Predictions of a model fitted to DFT for materials that may not exist.

formula & space group & functional & ΔEf [eV per atom] \\
\hline
InLiRb₂Sb₂ & Ibam & ML-r²SCAN+rVV10 & -0.6 \\
InRhTl & C2/m & ML-r²SCAN+rVV10 & -0.2 \\